- BaSi<sub>6</sub> on a 4H-SiC(000-1) substrate: ML-r2SCAN with HSE06 band edges (remark: this method failed a lab check) electron barrier 1.6 eV
- Ti2Ga3 on β-Ga2O3(001): ML-r2SCAN with HSE06 band edges (remark: this method failed a lab check) electron barrier 0.1 eV
- Ni<sub>3</sub>B on a Si(111) substrate, with Sb segregation: ML-r2SCAN with HSE06 band edges (remark: this method failed a lab check) electron barrier 0.4 eV
- NiZn on a 4H-SiC(000-1) substrate: ML-r2SCAN with HSE06 band edges (remark: this method failed a lab check) electron barrier 1.2 eV